Hf3O2CuGaAl2 in Amm2
functional: ML-r²SCAN
elastic constant C44: 85 GPa

C24H16F2Cu2N2O2 in P-1
functional: ML-r2SCAN+rVV10
elastic constant C44: 9 GPa

GaBiF6 in R-3
functional: ML-r²SCAN
elastic constant C44: 41 GPa

BaYbCoCN in P4mm
functional: ML-r²SCAN
elastic constant C44: 19 GPa

Ta3AlMn2 in Cmmm
functional: ML-r²SCAN
elastic constant C44: 112 GPa

TiSiP2TeO12 in P-1
functional: ML-r2SCAN+U+rVV10
elastic constant C44: 51 GPa

Sr5Ge3F in I4/mcm
functional: ML-r²SCAN
elastic constant C44: 29 GPa

Hf7ThCu2P6 in Amm2
functional: ML-r²SCAN
elastic constant C44: 91 GPa

DyZr6Ni14 in P-1
functional: ML-r²SCAN
elastic constant C44: 58 GPa

Mg2IrIn3 in P63/mmc
functional: ML-r²SCAN
elastic constant C44: 22 GPa

Ca2Pt3RhZn4 in P-4m2
functional: ML-r²SCAN
elastic constant C44: 29 GPa

C14H14MnN10 in P-1
functional: ML-r2SCAN+rVV10
elastic constant C44: 6 GPa

NbMoSn2 in Cmmm
functional: ML-r²SCAN
elastic constant C44: 67 GPa

Na(Hf2H5O2N)(NO3) in Cc
functional: ML-r²SCAN
elastic constant C44: 28 GPa

Sc6Cd2Mo3O18 in P63mc
functional: ML-r2SCAN+U
elastic constant C44: 58 GPa

Al2IrO6 in Pnnm
functional: ML-r²SCAN
elastic constant C44: 118 GPa

Y10Sn3Te3 in P-62m
functional: ML-r²SCAN
elastic constant C44: 38 GPa

Ti3Rh4Ge in I4/mmm
functional: ML-r²SCAN
elastic constant C44: 74 GPa

Hf6Zr3N in R-3m
functional: ML-r²SCAN
elastic constant C44: 62 GPa

YRhIn4Ti in Pm
functional: ML-r²SCAN
elastic constant C44: 42 GPa

HfIrSn in R3
functional: ML-r²SCAN
elastic constant C44: 67 GPa

Pt2NiCu in Amm2
functional: ML-r²SCAN
elastic constant C44: 87 GPa

In13Sn5 in P-3m1
functional: ML-r²SCAN
elastic constant C44: 7 GPa

Cu2Pd2W3Se4S4 in P-6m2
functional: ML-r²SCAN
elastic constant C44: 9 GPa

CaCuAu4Al2 in R-3m
functional: ML-r²SCAN
elastic constant C44: 22 GPa

TiRhW in Pnma
functional: ML-r²SCAN
elastic constant C44: 83 GPa

Ca2Pt7GaSi3 in I-4m2
functional: ML-r²SCAN
elastic constant C44: 54 GPa

Lu3Ni4Mo7O31 in P61
functional: ML-r2SCAN+U and HSE06
elastic constant C44: 32 GPa

Sc8CoAu2 in C2/m
functional: ML-r²SCAN
elastic constant C44: 50 GPa

YBi2Se4 in R-3m
functional: ML-r²SCAN
elastic constant C44: 10 GPa

YB2C4 in Ibam
functional: ML-r²SCAN
elastic constant C44: 37 GPa

NiZn3Ga in P213
functional: ML-r²SCAN
elastic constant C44: 48 GPa